Properties predicted by machine learning

Crystal & Theory & Remark & Hole barrier from the first layer into the second [eV] \\
\hline
junction between CaTi$_{0.75}$Hf$_{0.25}$O$_{3}$ and YScO$_{3}$, pseudomorphic on LaAl$_{0.75}$Sc$_{0.25}$O$_{3}$(001) & an ML model of a dielectric-dependent hybrid + spin-orbit coupling & this method failed a lab check & -0.10 \\
junction between Ag$_{0.5}$K$_{0.5}$NbO$_{3}$ and PbTiO$_{3}$, pseudomorphic on SrHf$_{0.5}$Sn$_{0.5}$O$_{3}$(001) & an ML model of a dielectric-dependent hybrid + spin-orbit coupling & this method failed a lab check & -0.64 \\
NaTa0.25Sb0.75O3/KTaO3 on LaGaO3(001) & an ML model of a dielectric-dependent hybrid + spin-orbit coupling & this method failed a lab check & -0.47 \\
β-Al0.75In0.5Ga0.75O3/β-Al0.5Ga1.5O3 on β-Al0.25Ga1.75O3(010) & an ML model of a dielectric-dependent hybrid + spin-orbit coupling & this method failed a lab check & 0.00 \\
junction between PbHf$_{0.25}$Zr$_{0.75}$O$_{3}$ and BaGe$_{0.5}$Sn$_{0.5}$O$_{3}$, pseudomorphic on LaInO$_{3}$(001) & an ML model of a dielectric-dependent hybrid + spin-orbit coupling & this method failed a lab check & 0.83 \\
junction between Pb$_{0.5}$Sr$_{0.5}$TiO$_{3}$ and KNb$_{0.25}$Ta$_{0.75}$O$_{3}$, pseudomorphic on SrTiO$_{3}$(001) & an ML model of a dielectric-dependent hybrid + spin-orbit coupling & this method failed a lab check & 1.28 \\
junction between BaTi$_{0.25}$Hf$_{0.75}$O$_{3}$ and BiLuO$_{3}$, pseudomorphic on BaSn$_{0.75}$Ge$_{0.25}$O$_{3}$(001) & an ML model of a dielectric-dependent hybrid + spin-orbit coupling & this method failed a lab check & -1.23 \\
junction between SrSnO$_{3}$ and LaScO$_{3}$, pseudomorphic on KTa$_{0.25}$Nb$_{0.75}$O$_{3}$(001) & an ML model of a dielectric-dependent hybrid + spin-orbit coupling & this method failed a lab check & -0.78 \\
junction between SrZrO$_{3}$ and Y$_{0.5}$La$_{0.5}$ScO$_{3}$, pseudomorphic on KTa$_{0.5}$Sb$_{0.5}$O$_{3}$(001) & an ML model of a dielectric-dependent hybrid + spin-orbit coupling & this method failed a lab check & -0.54 \\
junction between SrSnO$_{3}$ and K$_{0.5}$Na$_{0.5}$Ta$_{0.5}$Nb$_{0.5}$O$_{3}$, pseudomorphic on KTaO$_{3}$(001) & an ML model of a dielectric-dependent hybrid + spin-orbit coupling & this method failed a lab check & -0.60 \\
junction between PbTi$_{0.75}$Hf$_{0.25}$O$_{3}$ and Na$_{0.5}$K$_{0.5}$SbO$_{3}$, pseudomorphic on KTaO$_{3}$(001) & an ML model of a dielectric-dependent hybrid + spin-orbit coupling & this method failed a lab check & 1.45 \\
junction between β-AlGa$_{0.5}$In$_{0.5}$O$_{3}$ and β-In$_{0.5}$Al$_{1.5}$O$_{3}$, pseudomorphic on β-Ga$_{2}$O$_{3}$(010) & an ML model of a dielectric-dependent hybrid + spin-orbit coupling & this method failed a lab check & 0.17 \\
β-Al1.5In0.5O3/β-Al1.25In0.25Ga0.5O3 on β-Ga2O3(001) & an ML model of a dielectric-dependent hybrid + spin-orbit coupling & this method failed a lab check & -0.05 \\
junction between β-Ga$_{2}$O$_{3}$ and β-Al$_{1.25}$In$_{0.5}$Ga$_{0.25}$O$_{3}$, pseudomorphic on β-Al$_{0.5}$In$_{0.5}$GaO$_{3}$(010) & an ML model of a dielectric-dependent hybrid + spin-orbit coupling & this method failed a lab check & 0.19 \\
junction between β-AlGaO$_{3}$ and β-Ga$_{2}$O$_{3}$, pseudomorphic on β-Al$_{1.25}$In$_{0.5}$Ga$_{0.25}$O$_{3}$(010) & an ML model of a dielectric-dependent hybrid + spin-orbit coupling & this method failed a lab check & -0.01 \\
junction between LaY$_{0.75}$Al$_{0.25}$O$_{3}$ and BaTiO$_{3}$, pseudomorphic on BaHf$_{0.75}$Ti$_{0.25}$O$_{3}$(001) & an ML model of a dielectric-dependent hybrid + spin-orbit coupling & this method failed a lab check & -0.40 \\